Estimates for ideal, clean interfaces

CoPt(101)/RuSi(110) stack
functional: ML-predicted r2SCAN+rVV10
remark: this method failed a lab check: work of separation
work of interfacial separation: 3.7 J/m²

AlB2(10-11)/hexagonal CdSe(10-10) stack
functional: ML-predicted r2SCAN+rVV10
remark: this method failed a lab check: work of separation
work of interfacial separation: 0.81 J/m²

α-W(100)/BaF2(110) stack
functional: ML-predicted r2SCAN+rVV10
remark: this method failed a lab check: work of separation
work of interfacial separation: 0.98 J/m²

Fm-3m LiH(100) on C2/m Al2O3(100)
functional: ML-predicted r2SCAN+rVV10
work of interfacial separation: 1.3 J/m²

VH2(111)/MgO(100) stack
functional: ML-predicted r2SCAN+rVV10
remark: this method failed a lab check: work of separation
work of interfacial separation: 0.52 J/m²

SrHg(110)/MgB2(10-11) stack
functional: ML-predicted r2SCAN+rVV10
work of interfacial separation: 1.57 J/m²

F-43m NiMnSb(110) on C2/m AlWO4(20-1)
functional: ML-predicted r2SCAN+rVV10
remark: this method failed a lab check: work of separation
work of interfacial separation: 1.22 J/m²

ScRh3(111)/In(110) stack
functional: ML-predicted r2SCAN+rVV10
work of interfacial separation: 2.9 J/m²